compound & space group & functional & r2SCAN gap with the coupling [eV] \\
\hline
Ti$_{2}$O$_{3}$F$_{2}$ & C2, monoclinic & ML-r²SCAN + spin-orbit coupling & 2.81 \\